Estimated by a model fitted to DFT

crystal, theory, work of separation per unit area [J/m^2]
I41/a CaMoO4(001) on R-3c LaAlO3(11-20), ML-estimated r2SCAN+rVV10, 1
cubic TaC(100)/tetragonal Hf3Te2(001) stack, ML-estimated r2SCAN+rVV10, 0.7
NaCl-type TbAs(100)/hexagonal TaS2(0001) stack, ML-estimated r2SCAN+rVV10, 1
cubic MgAg(110)/hexagonal Ru(0001) stack, ML-estimated r2SCAN+rVV10, 3.1